Ir2NbGa (Fm-3m), (110) surface; ML-RPBE; RPBE adsorption energy of H: -0.41 eV
film of BaTe2(100) (I4/mcm) on CuBr(100) (F-43m); ML-r2SCAN+rVV10 with HSE06 band edges; band offset VBM(film) − VBM(substrate): 0.78 eV
single-layer BiOCl in contact with NiAl(110); ML-r2SCAN+rVV10 with HSE06 band edges (remark: this method failed a lab check); ΦBn: -0.01 eV
Rb2S2 (P-62m), O on S's site; ML-r2SCAN+rVV10 with HSE06 band edges (remark: further charges may be stable); (1+/0) level relative to the valence band maximum: 0.75 eV
film of Bi4Si3O12(100) (I-43d) on GaN(10-10) (P63mc); ML-r2SCAN+rVV10 with HSE06 band edges; band offset VBM(film) − VBM(substrate): -0.81 eV
Mg0.1875Zn0.8125O/In0.25Al0.125Ga0.625N on GaN(10−10); ML-HSE06+SOC (remark: this method failed a lab check); band offset VBM(first layer) − VBM(second layer): -0.23 eV
single-layer SnSe2 in contact with Os(0001); ML-r2SCAN+rVV10 with HSE06 band edges (remark: this method failed a lab check); ΦBn: 0.32 eV
Bi(0001)–Hf-ended SrHfO3(101) (orthorhombic perovskite type) interface; ML-r2SCAN+rVV10 with HSE06 band edges; ΦBn: 3.20 eV